Calculated results with some random noise added

Q: What does approximate DFT-HSE06 give for As on Si's site next to Mg on Si's site in 4H-SiC (space group P63mc)?
A: The (0/−) defect level above the top of the valence band is 0.7 eV.

Q: What does approximate DFT-HSE06 give for Sr substituting for Hf adjacent to Zr substituting for Hf in monoclinic HfO2 (space group P21/c) (remark: the host may rearrange around Sr_Hf–Zr_Hf(+1))?
A: The (+/0) defect level above the top of the valence band is 0.44 eV.